# Approximate values from a learned model for known or invented materials

Calculations on the Y$_{2}$Si$_{2}$O$_{7}$(110)/Pt$_{3}$Sn(111) interface with ML-r2SCAN+rVV10 with HSE06 band edges yield an n-type barrier height of 3.16 eV.
Calculations on the baddeleyite-structured ZrO$_{2}$(−111)/Sb(0001) interface with ML-r2SCAN+rVV10 with HSE06 band edges yield an n-type barrier height of 1.68 eV.
With ML-r2SCAN+rVV10 with HSE06 band edges, we obtain for the TiO2-terminated SrTiO$_{3}$(001)/Bi(0001) interface an n-type barrier height of 0.77 eV.
With ML-r2SCAN+rVV10 with HSE06 band edges, we obtain for Zn(0001) on PbWO4(001) (scheelite structure) an n-type barrier height of 1.03 eV.
With ML-r2SCAN+rVV10 with HSE06 band edges, we obtain for the BeAl$_{2}$O$_{4}$(101)/Hf(0001) interface an n-type barrier height of 3.73 eV.
Calculations on the LaScO$_{3}$(001)/Sn(100) interface with ML-r2SCAN+rVV10 with HSE06 band edges yield an n-type barrier height of 2.28 eV.
Calculations on the ZrO2-terminated BaZrO$_{3}$(001)/Pt$_{3}$Sn(111) interface with ML-r2SCAN+rVV10 with HSE06 band edges yield an n-type barrier height of 2.29 eV.
Calculations on the CaZrO$_{3}$(001)/Cu(001) interface with ML-r2SCAN+rVV10 with HSE06 band edges yield an n-type barrier height of 1.81 eV.
With ML-r2SCAN+rVV10 with HSE06 band edges, we obtain for the YAlO$_{3}$(100)/In(101) interface an n-type barrier height of 2.94 eV.
With ML-r2SCAN+rVV10 with HSE06 band edges, we obtain for the PbWO$_{4}$(101)/Bi(0001) interface an n-type barrier height of 2.06 eV.
Calculations on AgMg(110) on TiO2-ended SrTiO3(001) (cubic perovskite structure) with ML-r2SCAN+rVV10 with HSE06 band edges yield an n-type barrier height of 0.06 eV.
With ML-r2SCAN+rVV10 with HSE06 band edges, we obtain for the ZnTiO$_{3}$(0001)/TiAl(101) interface an n-type barrier height of 0.84 eV.